InB3P4 [P-43m] was studied in ML-DFT-HSE06, where its electronic contribution to the polarizability equals 19.9 Å³ per formula unit.
Mg2LaCu2GaS7 [Cm] was studied in ML-DFT-HSE06, where its electronic contribution to the polarizability equals 40.9 Å³ per formula unit.
ZrAsO4 [I4_1/a] was studied in ML-DFT-HSE06, where its electronic contribution to the polarizability equals 8.7 Å³ per formula unit.
Within ML-r2SCAN and r2SCAN+rVV10, LiMg2AlTe4 [I-42m] is found to have an electronic contribution to the polarizability of 35.7 Å³ per formula unit.
NaBeP [P-6m2] was studied in ML-r2SCAN and r2SCAN+rVV10, where its electronic contribution to the polarizability equals 7.4 Å³ per formula unit.
AgBiSnS4 [C2/m] was studied in ML-DFT-r2SCAN, where its electronic contribution to the polarizability equals 29.8 Å³ per formula unit.
YScTeO6 [P312] was studied in ML-DFT-r2SCAN, where its electronic contribution to the polarizability equals 13.1 Å³ per formula unit.
Within ML-DFT-HSE06, MnTi2O6 [P6_3/mcm] is found to have an electronic contribution to the polarizability of 14.5 Å³ per formula unit.
CaNb2O(P4O13)(P2O7) [C2/m] was studied in ML-DFT-r2SCAN, where its electronic contribution to the polarizability equals 39.1 Å³ per formula unit.
Sr5In2Se6 [R-3m] was studied in ML-DFT-r2SCAN, where its electronic contribution to the polarizability equals 65.4 Å³ per formula unit.
La2AlO3N [I4mm] was studied in ML-DFT-r2SCAN, where its electronic contribution to the polarizability equals 13.1 Å³ per formula unit.
Within ML-r2SCAN+U and HSE06, CoV2O6 [C2/c] is found to have an electronic contribution to the polarizability of 14.4 Å³ per formula unit.